Machine-learning estimates, not calculations

When P41212 SiO2(001) on P-3m1 MgI2(0001) is calculated with estimated r²SCAN+rVV10, the work of separation is 0.22 J/m².
When V(110)/TaN-terminated TaN(0001) (ε-TaN structure) is calculated with estimated r²SCAN+rVV10 (remark: this method has passed no lab check, and failed one on pairs that react), the work of separation is 4.77 J/m².